crystal & space group & case & theory & result \\
\hline
Ba$_{2}$CdS$_{3}$ & Pnma, #62 & (100) surface, from the bulk band edges & ML-HSE06 & ionization energy 5.38 eV \\
FeNi$_{2}$Pd$_{3}$ & Cmmm, #65 & (131) surface & ML-r²SCAN & surface energy γ 1.73 J m-2 \\